- Bi5In3O18Pt2Sr2 [P-1]: ML-HSE06 predicted band gap 3.12 eV
- Cr3Fe2O15V3 [P212121]: ML-HSE06 predicted band gap 2.76 eV
- ClI3NdScSe [P21/c]: ML-HSE06 (remark: 4f levels left out) predicted band gap 2.73 eV
- tin(II) bromide iodide [P-3m1]: ML-HSE06+D3 predicted band gap 2.38 eV